formula  symmetry  functional  remark  result
tetragonal WIr(001)  P4/nmm  ML-r2SCAN meta-GGA  -  work function 5.12 eV
Y2RuIn2  I4/mmm  ML-r2SCAN meta-GGA  -  plasma frequency 4.24 eV
cubic NiAl(110)/tetragonal ThOTe(001)  -  ML-r2SCAN+rVV10 with HSE06 band edges  this method failed a lab check  electron barrier -0.23 eV
a-GeSiSeS (atomic ratio Ge:Si:Se:S = 31:26:34:9)  -  ML-r2SCAN+D3  a learned potential made the glass  formation energy -0.14 eV/atom